Estimates, from a fitted model

# ML-estimated hardness H [GPa]; ML-estimated linear thermal expansivity [ppm/K]; ML-estimated volume per atom [Å³]
HfNbI: 2.96 12.8 25
GdCuP: 5.1 12.2 18.3
Na3CrIn2F12 (sodium chromium indium fluoride): 2.35 21.9 13.4
CeB12 (cerium boride): 27.6 5.4 8.2
Co2(FeSi)3: 9.4 11.2 11.1
In0.01TeSi0.99: 2.03 12.1 27
intermetallic Ni5Ba4: 1.68 19.6 29
BaSb2O4: 2.52 14.1 19.7
Hf2GeC: 4.89 8.0 15.5
CuFe2O3 (copper iron oxide): 5.4 8.5 11.0
Co1.86Cr0.14FeGe (cobalt chromium iron germanide): 6.1 10.9 11.8
EuYAgS3 (europium yttrium silver sulfide): 1.97 11.8 23
intermetallic Zr4.99Rh1.01 (Fm-3m, no. 225): 3.37 8.9 21
MnCu2B (manganese copper boride): 6.2 13.9 10.7
intermetallic AlV7: 6.1 9.0 14.0
intermetallic Sc0.44Zr0.56Al3: 3.35 13.8 17.4
HgAu: 0.58 27.3 19.3
S6SnW2: 3.08 9.4 20
Cd2Si: 3.05 16.2 22
intermetallic TmAl6: 3.13 15.6 18.5
intermetallic BeCoFePd: 4.37 12.4 11.5
RbSe: 0.65 31.3 40
AuSiO: 5.8 11.4 16.7
CeHgS3 (cerium mercury sulfide): 1.95 12.9 24